Machine-learning estimates.

According to ML-r2SCAN meta-GGA, monoclinic Au2Ca8Cu5Pd9 [C2/m] has an interband ε_2 averaged over 800–2500 nm of 34.

At the ML-r2SCAN meta-GGA level, hexagonal O2PtY [P-6m2] shows an interband ε_2 averaged over 800–2500 nm of 3.

At the ML-r2SCAN meta-GGA level, tetragonal BCo5La4 [P4/mmm] shows an interband ε_2 averaged over 800–2500 nm of 34.

At the ML-r2SCAN meta-GGA level, orthorhombic Be3RhSc [Cmmm] shows an interband ε_2 averaged over 800–2500 nm of 36.

According to ML-r2SCAN meta-GGA, monoclinic Ag5Mg6Pd [P2/m] has an interband ε_2 averaged over 800–2500 nm of 14.

According to ML-r2SCAN meta-GGA, tetragonal B2Fe5In2Ir2Zn3 [I4/mmm] has an interband ε_2 averaged over 800–2500 nm of 39.

According to ML-r2SCAN meta-GGA, Pd5Au2Ag [I4/mmm] has an interband ε_2 averaged over 800–2500 nm of 35.

According to ML-r2SCAN meta-GGA, orthorhombic AuIn5La6 [Cmmm] has an interband ε_2 averaged over 800–2500 nm of 37.

According to ML-r2SCAN meta-GGA, SrSm3Sc2B12N6 [P6/mmm] has an interband ε_2 averaged over 800–2500 nm of 14.

According to ML-r2SCAN+rVV10, La4AsSe3 [Pmmm] has an interband ε_2 averaged over 800–2500 nm of 2.

At the ML-r2SCAN meta-GGA level, monoclinic HfPt2ScV2 [C2/m] shows an interband ε_2 averaged over 800–2500 nm of 38.

According to ML-r2SCAN meta-GGA, CaW4Ru45Os6 [P-6m2] has an interband ε_2 averaged over 800–2500 nm of 73.